ML estimates for materials that may not exist (not simulated directly).

- Pt(001) on top of TiO2-terminated BaTiO3(001): ML-r²SCAN+rVV10 with HSE06 band edges electron barrier height 0.5 eV
- Ag7PS6 (P213, cubic), F(S), defect formation energy minimized over growth conditions: ML-r²SCAN with HSE06 band edges (remark: further charges may be stable) midgap formation energy 0.5 eV
- ZrTiWMn3 (P63mc, hexagonal): ML-r²SCAN formation energy from the elements 0.0 eV atom⁻¹
- LaZn5 on ZnTe(110): ML-r²SCAN areal energy density of the interface 0.2 J/m2
- cubic LaMg(100)/tetragonal InGaAs2(100) [zincblende (110)] stack: ML-r²SCAN+rVV10 with HSE06 band edges (remark: this method failed a lab check) electron barrier height 0.0 eV
- Fm-3m BaTe(100) on P42/ncm AuBr(001): ML-r²SCAN+rVV10 (remark: this method failed a lab check) work of separation per unit area 0.2 J/m2
- Fe(110) on top of SrSnO3(001): ML-r²SCAN+rVV10 (remark: this method failed a lab check) interface separation energy 2.6 J/m2
- amorphous Al45As40Sc15 oxide: ML-HSE (remark: a learned potential made the glass) predicted energy gap including band tails 5.0 eV
- MgS1−xSex (x = 0.875)/In0.125Al0.875P0.1875Sb0.8125 heterojunction on ZnTe(001): ML-HSE06+SOC (remark: this method failed a lab check) barrier height for electrons going from MgS0.125Se0.875 to In0.125Al0.875P0.1875Sb0.8125 0.1 eV
- Y16Sn3Bi2Te8As9 (R-3m, rhombohedral): ML-r²SCAN+rVV10 predicted electronic band gap 0.0 eV
- HgCoF4 (P21/c, monoclinic), T/K = 300: ML-r²SCAN+U isotopically pure κ_ph 2.0 W/mK
- CsRb2P3S9 (Aem2, orthorhombic), (110)-oriented surface, from the bulk band edges: ML-r²SCAN+rVV10 IP 5.5 eV
- In3GaSb5P (C2/m, monoclinic): ML-DD-RSH-CAM with spin-orbit coupling predicted electronic band gap 0.5 eV
- K2MgCd4SiTe8 (I-4m2, tetragonal): ML-r²SCAN+rVV10 B_0 27 GPa
- AcSc(PO4)2 (C2, monoclinic), Sc(P): ML-r²SCAN with HSE06 band edges (remark: further charges may be stable) (0/1-) CTL above the VBM 2.1 eV
- Au3Tl on a-ZrO2, interfacial oxygen 2 nm⁻²: ML-r²SCAN (remark: a learned potential made the glass; this method failed a lab check) effective gate work function φ_m,eff 5.1 eV